a-Sr0.7Al0.3O1.59N0.18/SiGe interface by ML-r2SCAN with hybrid band edges (remark: a learned potential made the glass; this method failed a lab check) -> conduction band offset (Sr0.7Al0.3O1.59N0.18 minus SiGe) 1.72 eV
ordered CaTe0.5Se0.5 (space group P3m1), Se self-interstitial, in the growth limit that most favours this defect by ML-r2SCAN+rVV10 with HSE06 band edges (remark: further charges may be stable) -> formation energy (EF = Eg/2) 1.44 eV
YCl3 (space group Pnma), interstitial Li by ML-r2SCAN with HSE06 band edges (remark: further charges may be stable) -> (0/+) level relative to the valence band maximum 5.42 eV
Fm-3m Th(111) on I4/mcm KN3(112) by ML-r2SCAN+rVV10 (remark: this method failed a lab check) -> work of separation 1.02 J/m²
amorphous Si0.73Al0.27O1.45N0.28 by ML-r2SCAN (remark: a learned potential made the glass) -> static dielectric constant ε0 5.43
amorphous Ta51Si49 oxynitride with 37% N by ML-r2SCAN+rVV10 (remark: a learned potential made the glass) -> volumetric mass density 6.05 g/cc
amorphous Zr55Cu24B21 by ML-r2SCAN (remark: a learned potential made the glass) -> formation energy -0.17 eV per atom
MgZrO3 (space group R-3) by ML-r2SCAN -> ε(0) 15.5
Ga (space group Fm-3m), isolated Al impurity by ML-r2SCAN -> heat of solution ΔH_sol from the pure element 0.20 eV
Te9H7IP2O (space group Amm2) by ML-r2SCAN+rVV10 -> effective mass of electrons 0.38 mₑ
Rh (space group P63/mmc), dilute Nb solute by ML-r2SCAN -> heat of solution ΔH_sol from the pure element -2.01 eV
a-SiO2/a-HfO2 (oxide layer: 75% Mo + 25% Pa) by ML-r2SCAN (remark: a learned potential made the glass; this method failed a lab check; the HfO2 is largely crystalline) -> Vth change -0.256 V
NaSbO3/LaAl0.25Sc0.75O3 on SrTiO3(001) by an ML model of a dielectric-dependent hybrid+SOC (remark: this method failed a lab check) -> ΔEv (NaSbO3 relative to LaAl0.25Sc0.75O3) -0.89 eV
Sc4RhAgAu2 (0001) (space group R-3m) by ML-r2SCAN -> surface formation energy 1.31 J/m²
amorphous Al0.8La0.2O1.29N0.14 on GaN by ML-r2SCAN with hybrid band edges (remark: a learned potential made the glass; this method failed a lab check) -> conduction band offset (Al0.8La0.2O1.29N0.14 minus GaN) 2.22 eV
GaRhWO6 (space group P42nm), (110) surface by ML-r2SCAN+rVV10 -> VBM depth below vacuum 6.54 eV